Predictions of a model fitted to DFT for real and hypothetical materials (not first-principles results)

strontium manganese oxide Sr3Mn2O7 in I4/mmm, temperature: 300 K
functional: ML-r2SCAN+U
isochoric volumetric heat capacity: 2.74 MJ/(m³ K)

AlSi3Ge3N in Pm, temperature: 300 K
functional: ML-r2SCAN meta-GGA
isochoric volumetric heat capacity: 1.79 MJ/(m³ K)

Ag2ZrSe2S in P2/c, temperature: 300 K
functional: ML-r2SCAN meta-GGA
isochoric volumetric heat capacity: 1.74 MJ/(m³ K)

HfMn2Zn4GeO12 in P2_1/c, temperature: 300 K
functional: ML-r2SCAN+U
isochoric volumetric heat capacity: 3.13 MJ/(m³ K)

mercury aluminum sulfide HgAl2S4 in I-42m, temperature: 300 K
functional: ML-r2SCAN+rVV10
isochoric volumetric heat capacity: 1.59 MJ/(m³ K)

YbBi2O4F in R-3c, at 300 K
functional: ML-r2SCAN meta-GGA
isochoric volumetric heat capacity: 2.33 MJ/(m³ K)

intermetallic Zr2IrGaBi2 in I-42d, temperature: 300 K
functional: ML-r2SCAN meta-GGA
isochoric volumetric heat capacity: 1.70 MJ/(m³ K)

CuMoO4 in P21/c, at 300 K
functional: ML-r2SCAN meta-GGA
isochoric volumetric heat capacity: 2.34 MJ/(m³ K)

Rb2PbTh2Se6 in C2/m, at 300 K
functional: ML-r2SCAN+rVV10
isochoric volumetric heat capacity: 1.16 MJ/(m³ K)

MnInAlTeSe3 in P1, at 300 K
functional: ML-r2SCAN+rVV10
isochoric volumetric heat capacity: 1.39 MJ/(m³ K)

BaZr(PO4)2 in I-4m2, temperature: 300 K
functional: ML-r2SCAN meta-GGA
isochoric volumetric heat capacity: 2.05 MJ/(m³ K)

K2LaGa4BiS14 in P3, at 300 K
functional: ML-r2SCAN+rVV10
isochoric volumetric heat capacity: 1.50 MJ/(m³ K)

gold indium selenide AuInSe2 in P4_2/m, temperature: 300 K
functional: ML-r2SCAN+rVV10
isochoric volumetric heat capacity: 1.31 MJ/(m³ K)

LiPSeS2 in C2/m, temperature: 300 K
functional: ML-r2SCAN meta-GGA
isochoric volumetric heat capacity: 1.63 MJ/(m³ K)

cesium rubidium scandium sulfide CsRbSc4S7 in P-1, temperature: 300 K
functional: ML-r2SCAN meta-GGA
isochoric volumetric heat capacity: 1.53 MJ/(m³ K)

Be2SiTe4 in I-42m, at 300 K
functional: ML-r2SCAN+rVV10
isochoric volumetric heat capacity: 1.37 MJ/(m³ K)

sodium osmium fluoride Na2OsF7 in P-3, temperature: 300 K
functional: ML-r2SCAN+rVV10
isochoric volumetric heat capacity: 2.57 MJ/(m³ K)

ZnGaSbS in Cc, temperature: 300 K
functional: ML-r2SCAN meta-GGA
isochoric volumetric heat capacity: 1.60 MJ/(m³ K)

silver indium diselenide (AgInSe2) in P4_2/m, temperature: 300 K
functional: ML-r2SCAN+rVV10
isochoric volumetric heat capacity: 1.25 MJ/(m³ K)

gadolinium zinc aluminum sulfide Gd3ZnAlS7 in P6_3, temperature: 300 K
functional: ML-r2SCAN+rVV10
isochoric volumetric heat capacity: 1.75 MJ/(m³ K)

ZnCo2(PO4)2 in P2_1/c, temperature: 300 K
functional: ML-r2SCAN+U
isochoric volumetric heat capacity: 2.33 MJ/(m³ K)

cesium gold arsenide Cs3AuAs4 in Pmmn, temperature: 300 K
functional: ML-r2SCAN meta-GGA
isochoric volumetric heat capacity: 1.12 MJ/(m³ K)

lithium thallium tantalum sulfide LiTl2TaS4 in C2, temperature: 300 K
functional: ML-r2SCAN+rVV10
isochoric volumetric heat capacity: 1.47 MJ/(m³ K)

Ag3BAs2 in C2/c, temperature: 300 K
functional: ML-r2SCAN+rVV10
isochoric volumetric heat capacity: 2.03 MJ/(m³ K)

LiUF6 in R-3, at 300 K
functional: ML-r2SCAN meta-GGA
isochoric volumetric heat capacity: 2.52 MJ/(m³ K)

Ca2LaPuTaO9 in P-1, temperature: 300 K
functional: ML-r2SCAN meta-GGA
isochoric volumetric heat capacity: 2.44 MJ/(m³ K)

nickel molybdenum oxide Ni3Mo2O9 in P-1, temperature: 300 K
functional: ML-r2SCAN meta-GGA
isochoric volumetric heat capacity: 2.59 MJ/(m³ K)

SrGe(BO3)2 in R-3, at 300 K
functional: ML-r2SCAN meta-GGA
isochoric volumetric heat capacity: 2.37 MJ/(m³ K)

barium lutetium oxide BaLu2O4 in Cmcm, temperature: 300 K
functional: ML-r2SCAN meta-GGA
isochoric volumetric heat capacity: 2.34 MJ/(m³ K)

LaSeF in P63/mmc, at 300 K
functional: ML-r2SCAN meta-GGA
isochoric volumetric heat capacity: 1.82 MJ/(m³ K)

Ca6GaAgSnSe9 in C2/c, temperature: 300 K
functional: ML-r2SCAN+rVV10
isochoric volumetric heat capacity: 1.61 MJ/(m³ K)

C13H18N2O4 in Cc, temperature: 300 K
functional: ML-r2SCAN meta-GGA
isochoric volumetric heat capacity: 1.85 MJ/(m³ K)